formula; space group; functional; ε_inf
Be2CdWO6; No. 225; ML-HSE06; 4.37